Machine-learning estimates, not calculations

- Cr(110) on Ti-ended Ti3SiC2(0001) (312 MAX structure): ML-r²SCAN+rVV10 (remark: this method has passed no lab check, and failed one on pairs that react) work of interfacial separation per unit area 4.2 J m-2
- Fm-3m sodium chloride (110)/I4<sub>1</sub>/a barium tungstate (001) junction: ML-r²SCAN+rVV10 interface separation energy 0.5 J m-2
- P-6m2 tungsten carbide (10-10)/Pm-3m TaIr<sub>3</sub>(111) junction: ML-r²SCAN+rVV10 interface separation energy 5 J m-2
- P63/mmc Cr2AlC(0001) on I4/m Nb5Te4(110): ML-r²SCAN+rVV10 interface separation energy 2.6 J m-2